# Predictions of a model fitted to DFT for real and hypothetical materials (not calculations)

According to ML-r²SCAN with hybrid band edges, amorphous Ho2O3 deposited on GaAs (remark: a learned potential made the glass; this method failed a lab check; 4f levels left out) has an electron injection barrier of 1.68 eV.
According to ML-r²SCAN+rVV10, non-crystalline 62.1ZnO–24.2In2O3–13.7TeO2 (mol%) (remark: a learned potential made the glass) has a density ρ of 6.18 g/cm3.